Output of a DFT surrogate for possibly hypothetical materials (not first-principles results):

InP3/GaAs (110) stack by ML-r2SCAN -> interface energy 0.8 J/m²
NiAs on H-terminated diamond(111) by ML-r2SCAN -> interface energy -0.1 J/m²
PdSn/GaSb (100) stack by ML-r2SCAN -> interface energy 0.6 J/m²
Sc5Si3/AlGaN2 (10-10) stack by ML-r2SCAN -> interface energy -0.2 J/m²
Os/AlGaN2 (0001) stack by ML-r2SCAN -> interface energy 2.8 J/m²
Pt/c-BN (001) stack by ML-r2SCAN -> interface energy 3.9 J/m²
CrB/InAlP2 (001) stack by ML-r2SCAN -> interface energy 1.9 J/m²
Ru2B3/ZnS (001) stack by ML-r2SCAN -> interface energy 1.5 J/m²